Estimates, from a fitted model

# ML-estimated total thermal conductivity [W m⁻¹ K⁻¹]; ML-estimated incompressibility [gigapascals]; ML-estimated volume per atom [Å³]
EuMo2NiO8, 3.03 88 14.3
Cl8Ga3, 1.63 9.3 29
Br7Na3 (space group P2_1/c), 0.60 12.6 30
CuGeSe3, 1.72 33.2 23
Ho0.4Dy1.6O3, 5.7 151 14.9
Ga3K3S20Sn7, 1.12 24.8 26
Ag0.94Cu0.06Cl (space group Fm-3m), 0.55 42.8 21
Br2CaCdI2, 0.61 17.9 35
Fe5La3S12, 2.45 55 21
B3Sc2, 60 173 11.1
CoLaOSb, 6.5 87 19.4
Y5Si0.92Sb2.08, 1.33 68 27
CrGeSe3 (space group R-3), 2.77 41.0 22
FLaTe3, 9.2 46.9 28
CsErF4, 1.70 42.0 18.4
Ca3Ge2O7, 3.06 84 13.9